Approximate values from a learned model

Calculations on Nb15InGa2N6 (I41/acd) with ML-r2SCAN meta-GGA yield a bulk modulus B of 222 GPa.

Calculations on GdAg2InO4 (C2) with ML-r2SCAN meta-GGA yield a predicted energy band gap of 1.2 eV.

Calculations on WZr2C6 (P6/mmm) with ML-r2SCAN meta-GGA yield a predicted energy band gap of 0.0 eV.

Calculations on amorphous 91.3SnO2·8.7Ga2O3 with ML-r2SCAN+rVV10 (remark: a learned potential made the glass) yield a density ρ of 6.4 g cm⁻³.

With ML-DFT (PBEsol), we obtain for Ni4MgTbCa2Sb3As (R3m) (remark: 4f levels left out) a predicted energy band gap of 0.0 eV.

Calculations on La4Si2Te3S2O (Ima2) with ML-r2SCAN meta-GGA yield a modulus of rigidity of 30 GPa.

Calculations on the Hf2GeRh(10-11) surface (R3m) with ML-RPBE yield a S adsorption energy (RPBE) of -2.8 eV.

With ML-HSE06 hybrid DFT, we obtain for a missing As atom in HgAs2 (P43212) (remark: further charges may be stable) a (+/0) CTL above the VBM of 0.4 eV.